Estimated by a model fitted to DFT

Q: What does estimated HSE06 give for Be at a Hf site next to F replacing an O atom in monoclinic HfO2?
A: The complex binding energy for total charge -1 is 1.17 eV.

Q: What does ML-estimated HSE06 give for B on Si's site next to N on Si's site in β-Si3N4?
A: The binding energy for B_Si(0) + N_Si(+1) → B_Si–N_Si(+1) is 1.18 eV.

Task: estimate the surrogate HSE06 result for Te at a site normally held by Si paired with substitutional As on the Si site at nearest-neighbour distance in 4H-SiC (remark: shallow levels aren't counted).
Answer: CBM-referenced depth of ε(+2/+1) 1.33 eV

Task: estimate the ML-predicted HSE06 result for the Pd_Si-Pt_Si pair in diamond cubic Si (space group Fd-3m).
Answer: binding energy, neutral complex from neutral partners 1.22 eV

Task: estimate the ML-HSE06 result for a nearest-neighbor pair of scandium in place of one aluminum atom and niobium at an aluminum site in wurtzite AlN.
Answer: charge-conserving binding energy for Nb_Al(-2) + Sc_Al(0) → Nb_Al–Sc_Al(-2) 0.58 eV

Task: estimate the estimated r2SCAN result for Co on Ge moving with a neighbouring V_Ge with charge -1 in germanium.
Answer: migration barrier 1.03 eV

Task: estimate the surrogate HSE06 result for a complex of potassium at a gallium site and lithium at a gallium site in monoclinic Ga2O3.
Answer: charge-conserving binding energy for K_Ga(0) + Li_Ga(-1) → K_Ga–Li_Ga(-1) 2.12 eV

Q: What does ML-predicted HSE06 give for the F_N-W_B complex in h-BN (space group P63/mmc)?
A: The charge-conserving binding energy for F_N(0) + W_B(-1) → F_N–W_B(-1) is 4.02 eV.